A fitted model's guesses for materials that may not exist.

* GaP (111)B on top of SiC2N4 (111): ML-r²SCAN+rVV10 with HSE06 band edges ΔEv (GaP relative to SiC2N4) 2.04 eV